Machine-learning estimates, not calculations

Task: estimate the surrogate hybrid DFT (HSE06) result for a fluorine–nitrogen defect pair (F_i–N_Ge) in zinc-blende SiGe (ordered alloy).
Answer: binding energy Eb (> 0 is attractive) for (N_Ge-F_i)⁰ formed from N_Ge⁺¹ + F_i⁻¹ 1.33 eV

Task: estimate the surrogate hybrid DFT (HSE06) result for a zinc–strontium defect pair (Zn_Ga–Sr_Ga) in zinc-blende GaAs.
Answer: binding energy Eb (> 0 is attractive) for Fermi energy at the valence band edge 0.42 eV

Q: What does ML-estimated hybrid DFT (HSE06) give for Ba on Hf's site next to interstitial K in monoclinic HfO2 (P21/c)?
A: The binding energy Eb (> 0 is attractive) for (Ba_Hf-K_i)⁺¹ formed from Ba_Hf⁰ + K_i⁺¹ is 0.43 eV.

Q: What does ML-predicted hybrid DFT (HSE06) give for an oxygen–beryllium defect pair (O_i–Be_i) in α-SnO (#129)?
A: The binding energy Eb (> 0 is attractive) for Fermi energy at the conduction band edge is 1.72 eV.

Q: What does ML-predicted hybrid DFT (HSE06) give for a sodium–vacancy defect pair (Na_i–V_N) in sinoite (Si2N2O)?
A: The binding energy Eb (> 0 is attractive) for (V_N-Na_i)⁺¹ formed from V_N⁰ + Na_i⁺¹ is 0.85 eV.

Q: What does ML-predicted hybrid DFT (HSE06) give for substitutional vanadium on the carbon site complexed with substitutional chlorine on the silicon site in 4H-SiC?
A: The binding energy Eb (> 0 is attractive) for (Cl_Si-vanadium_C)⁻² formed from Cl_Si⁻¹ + vanadium_C⁻¹ is 2.51 eV.

Task: estimate the ML-hybrid DFT (HSE06) result for a niobium–sodium defect pair (Nb_Sn–Na_Sn) in rutile SnO2.
Answer: binding energy Eb (> 0 is attractive) for neutral defects 3.31 eV

Q: What does estimated hybrid DFT (HSE06) give for a beryllium–silver defect pair (Be_i–Ag_B) in cubic BAs?
A: The binding energy Eb (> 0 is attractive) for neutral defects is 0.58 eV.

Task: estimate the ML-hybrid DFT (HSE06) result for a copper–beryllium defect pair (Cu_Zr–Be_Zr) in HfZrO4 (#7) (ordered alloy).
Answer: binding energy Eb (> 0 is attractive) for Fermi energy at mid-gap 0.03 eV

Q: What does ML-predicted hybrid DFT (HSE06) give for interstitial K next to interstitial N in wurtzite GaN (P63mc)?
A: The binding energy Eb (> 0 is attractive) for Fermi energy at mid-gap is 0.05 eV.

Task: estimate the ML-estimated hybrid DFT (HSE06) result for a chlorine–rhenium defect pair (Cl_i–Re_In) in bixbyite In2O3.
Answer: binding energy Eb (> 0 is attractive) for neutral defects 0.21 eV

Task: estimate the ML-hybrid DFT (HSE06) result for a tellurium–boron defect pair (Te_O–B_Zr) in baddeleyite (ZrO2).
Answer: binding energy Eb (> 0 is attractive) for Fermi level at the host's own trapped hole's level 3.5 eV

Task: estimate the surrogate hybrid DFT (HSE06) result for a zinc–tantalum defect pair (Zn_Ga–Ta_Ga) in zinc-blende GaSb (#216).
Answer: binding energy Eb (> 0 is attractive) for neutral defects 0.05 eV

Q: What does estimated hybrid DFT (HSE06) give for a potassium–beryllium defect pair (K_Si–Be_Hf) in hafnon (HfSiO4)?
A: The binding energy Eb (> 0 is attractive) for (Be_Hf-K_Si)⁻³ formed from Be_Hf⁻² + K_Si⁻¹ is 1.59 eV.

Q: What does ML-hybrid DFT (HSE06) give for a vacancy–beryllium defect pair (V_Ge–Be_Ge) in α-quartz GeO2 (#152)?
A: The binding energy Eb (> 0 is attractive) for neutral defects is 2.11 eV.

Q: What does ML-predicted hybrid DFT (HSE06) give for a nitrogen–vacancy defect pair (N_i–V_Al) in wurtzite AlN?
A: The binding energy Eb (> 0 is attractive) for (V_Al-N_i)⁻² formed from V_Al⁻² + N_i⁰ is 2.93 eV.

Q: What does ML-estimated hybrid DFT (HSE06) give for a magnesium–hafnium defect pair (Mg_Zn–Hf_Zn) in InGaZnO4 (#10) (ordered alloy)?
A: The binding energy Eb (> 0 is attractive) for neutral defects is 0.08 eV.

Task: estimate the ML-predicted hybrid DFT (HSE06) result for Br on O's site next to La on Ga's site in beta-Ga2O3 (C2/m).
Answer: binding energy Eb (> 0 is attractive) for neutral defects -0.01 eV

Q: What does surrogate hybrid DFT (HSE06) give for a phosphorus–germanium defect pair (P_Al–Ge_Al) in corundum (Al2O3)?
A: The binding energy Eb (> 0 is attractive) for Fermi energy at the valence band edge is -0.79 eV.

Task: estimate the estimated hybrid DFT (HSE06) result for interstitial F next to interstitial vanadium (V, which isn't a vacancy) in diamond cubic Si (Fd-3m).
Answer: binding energy Eb (> 0 is attractive) for Fermi energy at the valence band edge -0.01 eV

Task: estimate the ML-hybrid DFT (HSE06) result for a copper–iodine defect pair (Cu_i–I_C) in diamond (C).
Answer: binding energy Eb (> 0 is attractive) for (I_C-Cu_i)⁰ formed from I_C⁰ + Cu_i⁰ 2.57 eV

Task: estimate the estimated hybrid DFT (HSE06) result for a hydrogen–carbon defect pair (H_i–C_O) in rutile (TiO2).
Answer: binding energy Eb (> 0 is attractive) for neutral defects 1.15 eV

Q: What does ML-hybrid DFT (HSE06) give for an iron–carbon defect pair (Fe_i–C_B) in h-BN?
A: The binding energy Eb (> 0 is attractive) for (C_B-Fe_i)⁰ formed from C_B⁰ + Fe_i⁰ is 1.15 eV.

Task: estimate the ML-predicted hybrid DFT (HSE06) result for a tellurium–nitrogen defect pair (Te_Ge–N_Ge) in diamond-cubic Ge.
Answer: binding energy Eb (> 0 is attractive) for Fermi energy at the valence band edge 1.08 eV